Machine-learning estimates for possibly hypothetical materials (not simulated directly):

According to ML-r2SCAN meta-GGA, lanthanum in platinum at 600 K has a Gibbs energy of GB segregation of -1.40 eV. According to ML-r2SCAN meta-GGA, ruthenium in nickel at 450 K has a Gibbs energy of GB segregation of -0.23 eV. According to ML-r2SCAN meta-GGA, Au in Cu at 700 K has a Gibbs energy of GB segregation of -0.32 eV. According to ML-r2SCAN meta-GGA, chlorine in aluminum at 700 K has a Gibbs energy of GB segregation of -1.40 eV. At the ML-r2SCAN meta-GGA level, tin in rhodium at 500 K shows a Gibbs energy of GB segregation of -0.55 eV. At the ML-r2SCAN meta-GGA level, Li in Pt at 600 K shows a Gibbs energy of GB segregation of 0.02 eV. At the ML-r2SCAN meta-GGA level, I solute in hcp Co at 400 K shows a Gibbs energy of GB segregation of -1.18 eV. At the ML-r2SCAN meta-GGA level, Rh solute in hcp Co at 450 K shows a Gibbs energy of GB segregation of -0.19 eV. According to ML-r2SCAN meta-GGA, antimony in molybdenum at 800 K has a Gibbs energy of GB segregation of -1.09 eV. At the ML-r2SCAN meta-GGA level, bismuth in tantalum at 800 K shows a Gibbs energy of GB segregation of -0.70 eV. At the ML-r2SCAN meta-GGA level, ruthenium in titanium at 900 K shows a Gibbs energy of GB segregation of -0.53 eV. According to ML-r2SCAN meta-GGA, potassium in silver at 800 K has a Gibbs energy of GB segregation of -0.79 eV.